Estimates, from a fitted model

For each compound: ML-estimated Debye temperature θ_D [K]; ML-estimated melting temperature T_m [K]; ML-estimated total thermal conductivity [W/(m K)]; ML-estimated formation energy [eV/atom]
Sr$_2$CuTe$_{0.62}$Mo$_{0.38}$O$_6$: 410, 1698, 2.08, -2.25
OsErSi: 290, 2207, 8.6, -0.77
SnBe13: 890, 1683, 54, 0.01
Mn$_4$K$_7$Te$_8$: 150, 1051, 1.21, -1.00
BaOs4P12 (Im-3): 480, 1869, 7.8, -0.63
InFe$_2$Y: 300, 1436, 7.6, -0.25
Co$_2$Dy$_7$Te$_2$ (Imm2): 210, 1418, 1.17, -0.72
Cd2AgInO4: 270, 1477, 4.53, -1.26
MnTeSr: 210, 1630, 2.09, -1.14
AlKSi: 350, 1105, 6.5, -0.20
Sr$_{0.92}$Ba$_{0.08}$: 140, 971, 14.0, -0.02
Hf$_2$Cs$_2$Sb$_2$OF$_2$: 170, 1356, 1.22, -2.13
Au$_{0.95}$Ag$_{0.05}$: 170, 1285, 239, 0.02
TaSe0.8Te1.2: 160, 1538, 4.98, -0.61
ZnBaP: 280, 1453, 2.57, -0.88
LiGe$_2$: 320, 849, 9.0, -0.19
MnNbWN3: 520, 2018, 11.9, -0.76
CaWAs (P63/mmc): 250, 1843, 4.59, -0.58
La$_{0.87}$Pb$_{0.13}$: 140, 1273, 6.1, -0.29
PtSmSi$_3$: 370, 1748, 19.4, -0.80
VNbMn: 400, 1819, 19.3, -0.13
HoSi2Au2: 270, 1556, 27.9, -0.54
YbGeSe3: 190, 1323, 1.49, -1.16
Nb0.8Mn0.2: 320, 1973, 29.7, -0.03
Ta0.75F0.25: 280, 2254, 13.4, -0.89
Ir$_2$Na: 260, 1688, 19.8, 0.01
Ru$_2$NbB$_2$: 510, 2181, 24.8, -0.53
Er2InNi (F-43m): 230, 1319, 16.2, -0.53
PrNO3: 320, 1152, 1.80, -1.97
Tb0.99Ce0.01: 170, 1591, 7.7, -0.06
Ru$_2$Ba: 160, 1328, 7.7, 0.17
Ni$_2$ZrMg (P6$_3$/mmc): 330, 1343, 23.3, -0.35